Mn5Cu (space group P4/mmm) by ML-GGA-PBEsol -> shear modulus 104 GPa
PB3O6 (space group P213, cubic) by ML-HSE -> predicted band gap 7.56 eV